Properties predicted by machine learning for known or invented materials (not calculations):

bilayer CuC2OH2Br; ML-r2SCAN+rVV10 (remark: this method failed a lab check); energy per unit area required to separate the layers 0.253 J/m2
amorphous Se<sub>48</sub>Ge<sub>45</sub>Sb<sub>7</sub>; an ML model of a learned potential; mass density 4.75 g/cm3
amorphous ZrO<sub>2</sub>-HfO<sub>2</sub>-Nb<sub>2</sub>O<sub>5</sub> (28 mol% HfO<sub>2</sub> and 7.5 mol% Nb<sub>2</sub>O<sub>5</sub>, balance ZrO<sub>2</sub>); ML-r2SCAN+rVV10 (remark: a learned potential made the glass); formation energy per atom (E<sub>form</sub>) -3.56 eV per atom
Sr3NiN3 (P63/m), neutral Sr vacancy, Sr-rich; ML-r2SCAN; ΔE<sub>f</sub> 3.62 eV
amorphous Si43Ti34Co23 oxide; ML-r2SCAN+rVV10 (remark: a learned potential made the glass); E-modulus 74 GPa
GaSb/Hg0.125Mg0.875Se on In0.25Al0.75Sb(001); ML-HSE06 + spin-orbit coupling (remark: this method failed a lab check); valence band step from Hg<sub>0.125</sub>Mg<sub>0.875</sub>Se to GaSb 1.85 eV
strontium fluorochloride (P4/nmm), fluorine-site selenium; ML-r2SCAN with HSE06 band edges (remark: further charges may be stable); charge-state transition level (0/1-) referenced to the VBM 3.31 eV
Mo (100) [Im-3m] deposited on AlInP<sub>2</sub> (100) [P-4m2] [zincblende (110)], lattice match 2; ML-r2SCAN+rVV10 with HSE06 band edges (remark: this method failed a lab check); n-type Schottky barrier height 1.06 eV
MgGd<sub>2</sub>S<sub>2</sub>F<sub>4</sub> (I4/mmm); ML-r2SCAN; average electron effective mass 0.60 m0
Hf (P63/mmc), dilute Ni solute; ML-r2SCAN; impurity solution energy relative to its pure element 0.69 eV
MgSe–Al<sub>0.4375</sub>Ga<sub>0.5625</sub>As<sub>0.25</sub>Sb<sub>0.75</sub> heterointerface, coherently strained to (110)-oriented GaSb; ML-HSE06 + spin-orbit coupling (remark: this method failed a lab check); conduction band step from MgSe to Al<sub>0.4375</sub>Ga<sub>0.5625</sub>As<sub>0.25</sub>Sb<sub>0.75</sub> 0.01 eV
Tl (0001)/ScPO<sub>4</sub> (100); ML-r2SCAN+rVV10 with HSE06 band edges; n-type Schottky barrier height 1.56 eV